1. Cd8Zn4Te9S3 (No. 2), at 300 K: ML-r2SCAN+rVV10 % of heat-carrying phonon scattering from 4ph processes 18.4